## solid solution of thallium in copper at a temperature of 900 K
ML-r²SCAN results
free energy of segregation to grain boundaries: -0.72 eV